Estimated by a model fitted to DFT

[ML-r2SCAN+rVV10] Mo(111)/PdCu₃(100) interface: W_sep = 3.8 J/m²